ML estimates for real and hypothetical materials:

Compound, Space group, Case, Functional, Remark, (1+/0) CTL above the VBM [eV]
Ca4OSe3, No. 31, oxygen-on-calcium antisite defect, ML-r²SCAN+rVV10 with HSE06 band edges, further charges may be stable, 0.80
Bi2Si2O7, C2/m, P on Si's site, ML-DD-RSH-CAM, further charges may be stable, 3.83
AlP, No. 216, silicon on the aluminum site, ML-r²SCAN with HSE06 band edges, further charges may be stable, 2.24
SrLa2HfO6, R3, Cl on O's site, ML-r²SCAN with HSE06 band edges, further charges may be stable, 5.05
La2O6W, No. 31, bismuth at an interstitial site, ML-DD-RSH-CAM, further charges may be stable, 4.36
AlNO2Zn2, No. 36, sulfur on the nitrogen site, ML-HSE, further charges may be stable, 3.33
Zn2Be11S12, C2, S vacancy, ML-HSE, further charges may be stable, 0.92
CdGaSbSe, No. 160, silicon on the gallium site, ML-HSE, further charges may be stable, 0.99
Ni2O4Si olivine, -, interstitial silicon, ML-DD-RSH-CAM, further charges may be stable, 4.84
Ag2Mg2SSe4Sn, No. 59, vacancy on the tin sublattice, ML-HSE, further charges may be stable, 0.51
O4RaTe, No. 88, vacancy on the oxygen sublattice, ML-HSE, further charges may be stable, 1.44
O11Se2V2, No. 15, molybdenum on the vanadium site, ML-HSE, further charges may be stable, 2.51